Estimates from a network trained on simulations for known or invented materials.

Compound, Method, Remark, Interface separation energy [J m⁻²]
orthorhombic Ti3B4(001)/cubic ZnS(110) stack, ML-r2SCAN+rVV10, this method failed a lab check, 2.0